Rough figures, taken from calculations and perturbed at random

We ran approximate DFT (r2SCAN) on vanadium migration by the interstitial mechanism in AlAs (F-43m) (zinc-blende, charge 0, unpaired electrons: 5) and found that its 3D migration barrier is 0.97 eV.
We ran approximate r2SCAN on interstitial Pt in the +2 charge state in HfSiO4 (I41/amd) (zircon-type) and found that its hopping barrier for long-range diffusion (along [0 0 1]) is 1.16 eV.
We ran approximate r2SCAN on Cr(Pt) diffusing via V(Pt) in Pt (Fm-3m) (fcc) (remark: In r2SCAN the guest polarises the host, so that the supercell has 14 Bohr magnetons at the lowest form, and 8 at the saddle) and found that its migration barrier (in all three dimensions) is 1.17 eV.
When K migration by the interstitial mechanism in GeO2 (P42/mnm) (rutile, charge +1) is calculated with approximate HSE06, the migration barrier (along [0 0 1]) is 0 eV.
We ran approximate r2SCAN on interstitially diffusing Fe, q = +1 in Ge (Fd-3m) (diamond-cubic, unpaired electrons: 3) (remark: The search reached its limit of time before it had tried every likely hop, so a lower path is likelier than usual) and found that its activation energy for migration (in all three dimensions) is 0.16 eV.
When P_int with charge -1 in GaSb (zinc-blende) is calculated with approximate r2SCAN (remark: The final single points moved r2SCAN's barrier by +0.25 eV, so it depends on the k-points, or on which electronic state a run finds), the migration energy (in all three dimensions) is 0.48 eV.
We ran approximate r2SCAN on Si in interstitial configuration in the +4 charge state in LaAlO3 (R-3c) (rhombohedral) (remark: r2SCAN's barrier changed by +0.31 eV from the smaller supercell to the larger, so it may not be converged in the cell's size) and found that its kinetic barrier to long-range diffusion (in all three dimensions) is 0.53 eV.
When the 0 state of interstitially diffusing Ni in HfO2 (P21/c) (monoclinic) is calculated with approximate r2SCAN, the migration enthalpy (within the (1 0 0) plane) is 2.01 eV.
When Si_int^0 in La2O3 (P-3m1) (hexagonal) is calculated with approximate r2SCAN, the diffusion barrier (within the (0 0 1) plane) is 0.95 eV.
We ran approximate r2SCAN on interstitial Li diffusion in SiGe (F-43m) (ordered zinc-blende, charge +1) and found that its migration barrier (in all three dimensions) is 0.39 eV.
We ran approximate r2SCAN on mobile interstitial Si carrying total charge 0 in GaP (zinc-blende) and found that its migration energy (in all three dimensions) is 0.96 eV.
When interstitial Sb in charge state +3 in In2O3 (Ia-3) (bixbyite) is calculated with approximate r2SCAN (remark: In r2SCAN a form with the displaced host atom further from the guest, or the host further rearranged, lies up to 0.4 eV below the lowest compact form), the diffusion barrier (in all three dimensions) is 1.31 eV.
We ran approximate r2SCAN on Ti-site Pt with an adjacent Ti vacancy in C54 TiSi2 and found that its migration barrier (along [0 1 1]) is 4.33 eV.
We ran approximate r2SCAN on Ti atom at an interstitial site in the +4 charge state in MgO (Fm-3m) (rock-salt) (remark: In r2SCAN another form that isn't compact lies up to 0.3 eV below the one that the barrier counts from) and found that its migration barrier (in all three dimensions) is 2.9 eV.
When the +4 state of interstitial Hf in SnO2 (P42/mnm) (rutile) is calculated with approximate HSE06, the migration barrier (along [0 0 1]) is 1.37 eV.
We ran approximate r2SCAN on Na migration by the interstitial mechanism in WS2 (P63/mmc) (bulk 2H, charge +1) (remark: r2SCAN's barrier changed by -0.16 eV from the smaller supercell to the larger, so it may not be converged in the cell's size) and found that its migration enthalpy (within the (0 0 1) plane) is 0.96 eV.
We ran approximate r2SCAN on Ga(Zn) diffusing via V(Zn) carrying total charge -1 in ZnS (zinc-blende) and found that its rate-limiting migration barrier (in all three dimensions) is 1.63 eV.
We ran approximate r2SCAN on Ti migration by the interstitial mechanism in Y2O3 (Ia-3) (bixbyite, charge +4) (remark: r2SCAN's barrier changed by -0.51 eV from the smaller supercell to the larger, so it may not be converged in the cell's size) and found that its hopping barrier for long-range diffusion (in all three dimensions) is 2.69 eV.
When Mo migration by the interstitial mechanism in GaAs (F-43m) (zinc-blende, charge +2, unpaired electrons: 2) is calculated with approximate r2SCAN (remark: If the spin changes on the way, to 4 unpaired electrons, the barrier in r2SCAN could be as low as 1.17 eV; If the spin changes on the way, to 4 unpaired electrons, the barrier in HSE06 could be as low as 1.20 eV), the diffusion barrier (in all three dimensions) is 1.27 eV.
When Be_int [+2] in ZrO2 (monoclinic) is calculated with approximate r2SCAN, the migration barrier (along [0 0 1]) is 0.12 eV.
We ran approximate r2SCAN on vacancy-mediated Sb_As (V_As partner) [+1] in InGaAs2 (ordered zinc-blende) and found that its migration barrier (in all three dimensions) is 3.23 eV.
We ran approximate HSE06 on interstitially diffusing Sn in charge state 0 in orthorhombic YF3 and found that its rate-limiting migration barrier (along [0 1 0]) is 0.61 eV.
We ran approximate r2SCAN on interstitial Sb, q = +5 in SrTiO3 (tetragonal) and found that its migration energy (in all three dimensions) is 3.86 eV.
We ran approximate HSE06 on interstitial P atoms in charge state +1 in SiO2 (P3221) (α-quartz) (remark: The lowest form's or the saddle's largest moves, in the smaller cell and then in HSE06, add up to over 0.8 Å, so HSE06's value is less sure) and found that its energy barrier for diffusion (excluding formation) (along [0 0 1]) is 1.15 eV.
When interstitial S atoms [+2] in BeO (P63mc) (wurtzite) is calculated with approximate r2SCAN, the long-range migration barrier (along [1 1 0]) is 0.76 eV.
We ran approximate r2SCAN on migration of interstitial H in BAs (F-43m) (zinc-blende, charge +1) and found that its migration barrier (in all three dimensions) is 0.31 eV.
We ran approximate r2SCAN on interstitial Sn atoms carrying total charge 0 in ZnSe (zinc-blende) and found that its activation energy for migration (in all three dimensions) is 0.73 eV.
When B_C–V_C pair in charge state +1 in SiC (3C) is calculated with approximate r2SCAN, the long-range migration barrier (in all three dimensions) is 5.83 eV.
We ran approximate r2SCAN on the Pt_Co-V_Co pair in CoSi2 (Fm-3m) (fluorite-type) and found that its migration barrier (in all three dimensions) is 2.41 eV.
We ran approximate r2SCAN on interstitial As atoms carrying total charge +1 in Si2N2O (Cmc21) (orthorhombic) (remark: At the highest saddle the closed shell isn't the lowest electronic state; If the spin changes on the way, to 2 unpaired electrons, the barrier in r2SCAN could be as low as 0.53 eV; If the spin changes on the way, to 2 unpaired electrons, the barrier in HSE06 could be as low as 0.58 eV) and found that its migration barrier (along [0 0 1]) is 1.06 eV.
When Cu interstitial [+2] in ZrSiO4 (I41/amd) (zircon-type, unpaired electrons: 1) is calculated with approximate r2SCAN, the rate-limiting migration barrier (along [0 0 1]) is 0.44 eV.
We ran approximate r2SCAN on Fe interstitial in the +1 charge state in bulk 2H-WSe2 (unpaired electrons: 3) and found that its migration energy (within the (0 0 1) plane) is 0.47 eV.